formula & symmetry & method & modulus of elasticity in shear [GPa] \\
\hline
rhombohedral Ni$_{3}$In$_{2}$Se$_{2}$ & R$\bar{3}$m, rhombohedral & ML-r²SCAN & 34.8 \\